Approximate values: calculated results with some random noise added.

The approximate r2SCAN+rVV10 functional places the work of separation for bilayer ZrTe3 (remark: this method failed a lab check: work of separation) at 0.91 J/m².
Approximate r2SCAN+rVV10 predicts the work of separation for MoC(10−11) covered by CuAu(101) to be 2.88 J/m².
For the work of separation for rhombohedral NiS(02-21) grown on cubic LaPb3(110), the approximate r2SCAN+rVV10 value is about 1.8 J/m².
Estimated work of separation for orthorhombic La2TiO5(001) grown on cubic CaF2(110) (approximate r2SCAN+rVV10): about 1.6 J/m².
At the approximate r2SCAN+rVV10 level, the work of separation for trigonal Cs2PtC2(10-10) grown on tetragonal CuGaSe2(103) is about 0.87 J/m².
The approximate r2SCAN+rVV10 prediction for the work of separation of TiSi(110) covered by Mg(0001) is about 1.45 J/m².
Approximate r2SCAN+rVV10 | Pd2Si(0001) covered by Pb(111) | work of separation | about 1.7 J/m²
Note on Mo-terminated MoB2(0001) covered by W(110) (remark: this method failed its lab check): work of separation with approximate r2SCAN+rVV10 is 6.4 J/m².
For a system consisting of monoclinic CuAl(001) grown on orthorhombic In4Se3(010) (remark: this method failed a lab check: work of separation), the approximate r2SCAN+rVV10 work of separation is about 1.4 J/m².
The short answer is that the approximate r2SCAN+rVV10 work of separation for Au(001) on Sr-ended SrMoO3(001) (cubic perovskite structure) is 1.89 J/m².
Within the approximate r2SCAN+rVV10 approximation, the work of separation for cubic HfIr3(100) grown on hexagonal MoN(10-10) takes the value 5.0 J/m².
For cubic RuSi(110) grown on cubic ZnS(110), we find the approximate r2SCAN+rVV10 work of separation to be 1.39 J/m².
Result for Pm-3m TbZn(100) on Pc Ag2ZnSiO4(010) (remark: this method failed a lab check: work of separation), approximate r2SCAN+rVV10 level, work of separation: 4.01 J/m².
Approximate r2SCAN+rVV10 puts the work of separation for N-terminated tungsten carbide-structured TaN(10−12) covered by Cd(0001) at 1.14 J/m².
